At the ML-DFT-r2SCAN level, Hf5Cu4Ge3Pt6 in I-42m shows a minimum unscreened plasma frequency of 1.2 eV.
According to ML-r2SCAN+rVV10, La6SiAs3P2 in C2/m has a minimum unscreened plasma frequency of 1.9 eV.
According to ML-DFT-r2SCAN, YZn2Al3 in C2/m has a minimum unscreened plasma frequency of 3.4 eV.
According to ML-DFT-r2SCAN, Ta5Nb4Fe in P4/mmm has a minimum unscreened plasma frequency of 3.8 eV.
At the ML-DFT-r2SCAN level, YZr4Co5 in P4/mmm shows a minimum unscreened plasma frequency of 3.0 eV.
According to ML-DFT-r2SCAN, FeBi2TaO8 in Pmmn has a minimum unscreened plasma frequency of 0.7 eV.
At the ML-DFT-r2SCAN level, Ba3PtAg in P2_1/c shows a minimum unscreened plasma frequency of 1.4 eV.
At the ML-r2SCAN+rVV10 level, CeGa2Te3 in Immm shows a minimum unscreened plasma frequency of 1.0 eV.
At the ML-DFT-r2SCAN level, Sc9In2P in P4/mmm shows a minimum unscreened plasma frequency of 2.0 eV.
According to ML-DFT-r2SCAN, HoNi2S2 in I4/mmm has a minimum unscreened plasma frequency of 2.3 eV.
According to ML-DFT-r2SCAN, Ag2CdSi in Pmmn has a minimum unscreened plasma frequency of 4.5 eV.
According to ML-DFT-r2SCAN, CaMg6Al6Ag2 in Pm has a minimum unscreened plasma frequency of 3.5 eV.
At the ML-r2SCAN+rVV10 level, TiNbTe4 in R3m shows a minimum unscreened plasma frequency of 0.8 eV.
According to ML-DFT-r2SCAN, CaMg2Zn3 in P6/mmm has a minimum unscreened plasma frequency of 5.6 eV.
According to ML-DFT-r2SCAN, Ca2B4Ga in Immm has a minimum unscreened plasma frequency of 2.9 eV.
At the ML-DFT-r2SCAN level, La5AgAl4 in P4/mmm shows a minimum unscreened plasma frequency of 1.9 eV.
According to ML-DFT-r2SCAN, Ba3In2Ge3 in Cmcm has a minimum unscreened plasma frequency of 0.9 eV.
According to ML-DFT-r2SCAN, DyMg3Zr4Zn5 in P4mm has a minimum unscreened plasma frequency of 1.6 eV.
According to ML-DFT-r2SCAN, Ta4W3Cr6 in R-3m has a minimum unscreened plasma frequency of 3.3 eV.
At the ML-r2SCAN+rVV10 level, AcScSb in P4/nmm shows a minimum unscreened plasma frequency of 1.6 eV.
At the ML-DFT-r2SCAN level, Y3RhPd2 in R32 shows a minimum unscreened plasma frequency of 3.9 eV.
According to ML-DFT-r2SCAN, Ir2Zn9Ga3 in I4/mcm has a minimum unscreened plasma frequency of 3.8 eV.
According to ML-DFT-r2SCAN, Cr5InSiAg9 in Immm has a minimum unscreened plasma frequency of 2.6 eV.
According to ML-DFT-r2SCAN, La2MgIr5Zn2 in P4/mbm has a minimum unscreened plasma frequency of 3.2 eV.